crystal  theory  remark  hole barrier [eV]
tetragonal WSi2(001) on a ferroelectric orthorhombic ZrO2(110) substrate, fit 3  ML-r2SCAN+rVV10 with HSE06 band edges  this method failed a lab check  4.1
trigonal ZrTe2(0001) on a BeSiAs2(010) [Pna2_1] substrate  ML-r2SCAN+rVV10 with HSE06 band edges  this method failed a lab check  0.4